Surrogate-model predictions

With estimated r²SCAN+rVV10, we obtain for VNi3(112) [I4/mmm] deposited on PbS(111) [Fm-3m] (remark: this method failed a lab check: work of separation) a work of interfacial separation of 1.1 J/m2.

With estimated r²SCAN+rVV10, we obtain for CaNb2O6(100) [Pbcn] deposited on CdCN2(11-20) [R-3m] a work of interfacial separation of 0.89 J/m2.

Calculations on YH2(111) [Fm-3m] deposited on ZrSi2(001) [Cmcm] with estimated r²SCAN+rVV10 yield a work of interfacial separation of 1.84 J/m2.

Calculations on Ta3B2(111) [P4/mbm] deposited on Ag2F(10-10) [P-3m1] with estimated r²SCAN+rVV10 yield a work of interfacial separation of 3.42 J/m2.

With estimated r²SCAN+rVV10, we obtain for Gd2BiO2(001) [I4/mmm] deposited on SiTe2(0001) [P-3m1] a work of interfacial separation of 2.35 J/m2.

With estimated r²SCAN+rVV10, we obtain for FeAl6(100) [Cmcm] deposited on DyH2(110) [Fm-3m] a work of interfacial separation of 1.69 J/m2.

With estimated r²SCAN+rVV10, we obtain for LuRh2(111) [Fd-3m] deposited on Ta4AlC3(0001) [P63/mmc] a work of interfacial separation of 5.33 J/m2.

Calculations on Pm-3m YbIn(110) on Fm-3m LaMg3(110) with estimated r²SCAN+rVV10 yield a work of interfacial separation of 2.03 J/m2.

With estimated r²SCAN+rVV10, we obtain for KErS2(0001) [R-3m] deposited on ZnS(0001)A [P63mc] a work of interfacial separation of 0.38 J/m2.

With estimated r²SCAN+rVV10, we obtain for Zr3Te(100) [I-4] deposited on Cu3Au(100) [Pm-3m] a work of interfacial separation of 2.94 J/m2.

With estimated r²SCAN+rVV10, we obtain for NbN(10-11) [P-6m2] deposited on Zr5Te4(110) [I4/m] a work of interfacial separation of 2.35 J/m2.

With estimated r²SCAN+rVV10, we obtain for Mo2C(111) [Pbcn] deposited on SrGa4(101) [I4/mmm] a work of interfacial separation of 3.13 J/m2.

Calculations on R-3m RbDyS2(0001) on Fm-3m K2PtCl6(111) with estimated r²SCAN+rVV10 yield a work of interfacial separation of 0.4 J/m2.

Calculations on ZnGeN2(100) [Pna21] deposited on BiVO4(11-1) [C2/c] with estimated r²SCAN+rVV10 yield a work of interfacial separation of 1.32 J/m2.

With estimated r²SCAN+rVV10, we obtain for Cmcm KCuO2(010) on P-3m1 SrZn2As2(10-11) a work of interfacial separation of 0.3 J/m2.

With estimated r²SCAN+rVV10, we obtain for BiNbO4(010) [Pnna] deposited on NiPS3(001) [C2/m] a work of interfacial separation of 0.33 J/m2.

With estimated r²SCAN+rVV10, we obtain for Pnma LaYO3(110) on P63/mmc K3As(0001) a work of interfacial separation of 1.11 J/m2.

Calculations on LaCuO3(10-14) [R-3c] deposited on Ca3AsN(100) [Pnma] with estimated r²SCAN+rVV10 (remark: this method failed a lab check: work of separation) yield a work of interfacial separation of 1.62 J/m2.

Calculations on Ga(010) on CaF2(110) (fluorite structure) with estimated r²SCAN+rVV10 (remark: this method failed a lab check: a work of adhesion's change between two substrates) yield a work of separation (WoS) of 0.38 J/m2.

With estimated r²SCAN+rVV10, we obtain for CoSn(10-10) [P6/mmm] deposited on Ge2ON2(110) [Cmc21] (remark: this method failed a lab check: work of separation) a work of interfacial separation of 1.95 J/m2.

Calculations on Immm Nb3B4(001) on R-3m KLaTe2(10-14) with estimated r²SCAN+rVV10 (remark: this method failed a lab check: work of separation) yield a work of interfacial separation of 1.31 J/m2.

With estimated r²SCAN+rVV10, we obtain for Ni3Se2(10-11) [R32] deposited on PtS2(0001) [P-3m1] (remark: this method failed a lab check: work of separation) a work of interfacial separation of 0.69 J/m2.

With estimated r²SCAN+rVV10, we obtain for BaB2Se6(001) [Cmce] deposited on La2Zr2O7(110) [Fd-3m] a work of interfacial separation of 0.32 J/m2.

With estimated r²SCAN+rVV10, we obtain for W2C(010) [Pbcn] deposited on BN(110) [F-43m] (remark: this method failed a lab check: work of separation) a work of interfacial separation of 2.59 J/m2.

Calculations on Fm-3m Ni(100) on P-3m1 La2O2Se(0001) with estimated r²SCAN+rVV10 (remark: this method failed a lab check: work of separation) yield a work of interfacial separation of 1.5 J/m2.

With estimated r²SCAN+rVV10, we obtain for Ir(100) [Fm-3m] deposited on Ac(110) [Fm-3m] a work of interfacial separation of 4.1 J/m2.

Calculations on AgTaF6(001) [P42/mcm] deposited on BaS3(001) [P-421m] with estimated r²SCAN+rVV10 yield a work of interfacial separation of 0.41 J/m2.

With estimated r²SCAN+rVV10, we obtain for BaHI(001) [P4/nmm] deposited on Ba2ZnAs2(010) [Ibam] a work of interfacial separation of 0.31 J/m2.

With estimated r²SCAN+rVV10, we obtain for ZrGeTe4(010) [Cmc21] deposited on La2TiO5(001) [Pnma] a work of interfacial separation of 0.66 J/m2.

With estimated r²SCAN+rVV10, we obtain for Co2MnGa(110) [Fm-3m] deposited on LaRh(010) [Cmcm] a work of interfacial separation of 2.58 J/m2.

Calculations on YGa2(11-20) [P6/mmm] deposited on Pt2Si(101) [I4/mmm] with estimated r²SCAN+rVV10 yield a work of interfacial separation of 3.04 J/m2.

Calculations on MnPd(101) [P4/mmm] deposited on Tc(10-11) [P63/mmc] with estimated r²SCAN+rVV10 yield a work of interfacial separation of 4.04 J/m2.